Surrogate-model predictions.

junction between Ge and GaAsP (37.5% P) grown on Si(001) by ML-HSE06+SOC (remark: this method failed a lab check) => electron barrier from the first layer into the second 0.10 eV
junction between ZnCdSe (62.5% Zn) and ZnCdSe (43.75% Zn) grown on GaAs(110) by ML-HSE06+SOC (remark: this method failed a lab check) => electron barrier from the first layer into the second -0.14 eV
junction between InGaAs (62.5% In) and AlAsSb (43.75% Sb) grown on GaAs0.375Sb0.625(001) by ML-HSE06+SOC (remark: this method failed a lab check) => electron barrier from the first layer into the second 0.95 eV
junction between SiGe (21.875% Ge) and SiGe (87.5% Ge) grown on Si(001) by ML-HSE06+SOC (remark: this method failed a lab check) => electron barrier from the first layer into the second 0.26 eV
Si0.0625Ge0.9375/Si0.84375Ge0.15625 on Ge(001) by ML-HSE06+SOC (remark: this method failed a lab check) => electron barrier from the first layer into the second -0.67 eV
junction between ZnSe and InAs grown on GaSb(001) by ML-HSE06+SOC (remark: this method failed a lab check) => electron barrier from the first layer into the second -0.68 eV
junction between In0.25Al0.75As0.1875Sb0.8125 and AlGaSb (43.75% Al) grown on GaSb(001) by ML-HSE06+SOC (remark: this method failed a lab check) => electron barrier from the first layer into the second -0.09 eV
junction between AlGaSb (43.75% Al) and In0.4375Al0.3125Ga0.25As grown on InP(110) by ML-HSE06+SOC (remark: this method failed a lab check) => electron barrier from the first layer into the second -0.47 eV
In0.6875Ga0.3125As/Zn0.125Mg0.875S0.625Te0.375 on AlAs0.25Sb0.75(001) by ML-HSE06+SOC (remark: this method failed a lab check) => electron barrier from the first layer into the second 1.41 eV
junction between ZnTe and GaAs0.125P0.625Sb0.25 grown on GaAs(110) by ML-HSE06+SOC (remark: this method failed a lab check) => electron barrier from the first layer into the second -0.18 eV
junction between InAsP (75% P) and InAlAs (31.25% In) grown on GaP0.3125Sb0.6875(001) by ML-HSE06+SOC (remark: this method failed a lab check) => electron barrier from the first layer into the second 0.61 eV
junction between ZnCdSe (18.75% Zn) and Ge grown on GaAs(001) by ML-HSE06+SOC (remark: this method failed a lab check) => electron barrier from the first layer into the second 0.45 eV
junction between Ge and MgSSe (6.25% Se) grown on In0.4375Al0.5625P(001) by ML-HSE06+SOC (remark: this method failed a lab check) => electron barrier from the first layer into the second 0.50 eV
junction between InAlAs (50% In) and In0.6875Al0.3125As0.375P0.625 grown on InP(001) by ML-HSE06+SOC (remark: this method failed a lab check) => electron barrier from the first layer into the second 0.01 eV
InP/In0.75Ga0.25As on GaAs(001) by ML-HSE06+SOC (remark: this method failed a lab check) => electron barrier from the first layer into the second -0.38 eV
GaAs/Al0.5Ga0.5As0.3125Sb0.6875 on InP(001) by ML-HSE06+SOC (remark: this method failed a lab check) => electron barrier from the first layer into the second 0.78 eV
Zn0.0625Cd0.9375Te/MgS0.375Se0.4375Te0.1875 on CdTe(001) by ML-HSE06+SOC (remark: this method failed a lab check) => electron barrier from the first layer into the second 0.40 eV
junction between AlSb and AlGaSb (25% Al) grown on GaSb(001) by ML-HSE06+SOC (remark: this method failed a lab check) => electron barrier from the first layer into the second -0.24 eV
junction between In0.125Al0.0625Ga0.8125As and In0.125Ga0.875As0.125Sb0.875 grown on GaAs(001) by ML-HSE06+SOC (remark: this method failed a lab check) => electron barrier from the first layer into the second 0.18 eV
junction between In0.125Al0.875As0.75P0.25 and Al0.9375Ga0.0625As0.3125P0.6875 grown on GaAs(001) by ML-HSE06+SOC (remark: this method failed a lab check) => electron barrier from the first layer into the second -0.27 eV
junction between SiGe (90.625% Ge) and Si grown on Si0.8125Ge0.1875(110) by ML-HSE06+SOC (remark: this method failed a lab check) => electron barrier from the first layer into the second -0.28 eV
junction between SiGe (90.625% Ge) and Si0.8125Ge0.0625Sn0.125 grown on GaAs(001) by ML-HSE06+SOC (remark: this method failed a lab check) => electron barrier from the first layer into the second -0.39 eV
junction between In0.125Al0.6875Ga0.1875P and In0.125Al0.875As0.9375P0.0625 grown on Al0.5625Ga0.4375As(001) by ML-HSE06+SOC (remark: this method failed a lab check) => electron barrier from the first layer into the second 0.28 eV
In0.1875Ga0.8125As0.0625Sb0.9375/Al0.125Ga0.875As0.0625Sb0.9375 on InAs(001) by ML-HSE06+SOC (remark: this method failed a lab check) => electron barrier from the first layer into the second 0.17 eV